Estimated by a model fitted to DFT

formula	space group	case	theory	remark	result
3C-SiC	F-43m	O atom occupying a C site paired with Sb substituting for Si	ML-estimated HSE06	shallow levels aren't counted	+3/+2 level, VBM-referenced 0.37 eV
wurtzite AlN	-	As on N's site next to Mn on Al's site	estimated HSE06	shallow levels aren't counted	thermodynamic +1/0 level above the valence band 1.65 eV
monoclinic HfO2	-	nearest-neighbor pair of a Ni interstitial and Sn on the Hf site	ML-HSE06	shallow levels aren't counted	+3/+2 level relative to the VBM 1 eV
diamond (C)	-	Be on C's site next to K on C's site	estimated HSE06	shallow levels aren't counted	ε(+1/0) − E_V 1.62 eV
crystalline InGaZnO4, with Ga and Zn ordered in rows	-	Li_Ga-Na_In complex	ML-HSE06	shallow levels aren't counted	position of the -2/-3 level above the VBM 1.52 eV
HfZrO4	Pc	1NN complex of Zn substituting for Zr with the C-on-O substitution, an ordered alloy	surrogate HSE06	shallow levels aren't counted	transition level above valence band (0/-4) 3.7 eV
wurtzite ZnO	-	extra Cu atom between lattice sites with a single Sc atom replacing Zn as its nearest neighbour	surrogate HSE06	shallow levels aren't counted	ε(+3/+2) − E_V 0.35 eV
low quartz (SiO2)	-	complex of arsenic substituting for silicon and an extra, interstitial lithium atom	ML-predicted HSE06	shallow levels aren't counted	(0/-2) level measured from the valence band maximum 7.29 eV
monoclinic ZrO2	-	Ag on the Zr site next to an O_i interstitial	ML-HSE06	shallow levels aren't counted	ε(0/-1) − E_V 1.28 eV
bixbyite In2O3	-	P_In-Se_O complex	estimated HSE06	shallow levels aren't counted	ε(+4/+2) above the valence band maximum 0.91 eV
silicon	-	F on the Si site next to an extra, interstitial Si atom	estimated HSE06	shallow levels aren't counted	0/-1 level, VBM-referenced 0.8 eV
wurtzite GaN	-	V_Ga defect paired with one Li atom in place of a host Ga atom at nearest-neighbour distance	ML-HSE06	shallow levels aren't counted	-1/-2 ionization level above the VBM 1.89 eV
β-Ga2O3	-	nearest-neighbour pair of S occupying one O site and As occupying one O site	ML-HSE06	shallow levels aren't counted	+1/0 charge-state transition energy above the VBM 2.79 eV
rutile GeO2	-	Hf on Ge's site next to interstitial Cu	surrogate HSE06	shallow levels aren't counted	thermodynamic charge transition level (+3/+2) from the valence band 0.14 eV
bulk 2H-WSe2	-	Be_W-Ni_i pair	estimated HSE06	shallow levels aren't counted	location of ε(0/-1) above the valence band edge 0.4 eV
zinc-blende GaSb	-	La on Ga's site next to interstitial Fe	ML-predicted HSE06	shallow levels aren't counted	+1/0 ionization level above the VBM 0.27 eV
CaF2	Fm-3m	extra, interstitial hydrogen atom next to a Ni_i interstitial	ML-HSE06	shallow levels aren't counted	ε(+1/-1) above the valence band maximum 6.24 eV
β-Si3N4	-	Al on Si's site next to Sc on Si's site	ML-HSE06	shallow levels aren't counted	thermodynamic -1/-2 level above the valence band 1.56 eV
rock-salt MgO	-	complex of Ag substituting for Mg and S on the O site	ML-HSE06	shallow levels aren't counted	thermodynamic charge transition level (+1/0) from the valence band 1.11 eV
rhombohedral LaAlO3	-	C at an O site next to a Be interstitial	ML-estimated HSE06	shallow levels aren't counted	+6/+4 level relative to the VBM 2.04 eV
theta-Al2O3	-	Mg-on-Al substitution immediately neighbouring one Ge atom in place of a host Al atom	surrogate HSE06	shallow levels aren't counted	ε(0/-2) above the valence band maximum 5.67 eV
tungstenite (WS2)	P63/mmc	nearest-neighbour pair of Ni at an interstitial site and one C atom in an interstitial position	surrogate HSE06	shallow levels aren't counted	transition level above valence band (+2/+1) 0.33 eV
cubic Y2O3	-	Cu on the Y site next to a K atom at an interstitial site	surrogate HSE06	shallow levels aren't counted	0/-1 thermodynamic level (from VBM) 2.28 eV
cubic BN	-	La on B's site next to Si on B's site	surrogate HSE06	shallow levels aren't counted	ε(+2/+1) referenced to the valence band edge 0.37 eV
hexagonal La2O3	-	Ga_La-Zr_La pair	ML-estimated HSE06	shallow levels aren't counted	thermodynamic charge transition level (-1/-3) from the valence band 4.89 eV
cubic Sc2O3	-	Cd in place of one Sc atom paired with a Be atom at an interstitial site	ML-HSE06	shallow levels aren't counted	location of ε(+1/-1) above the valence band edge 4.99 eV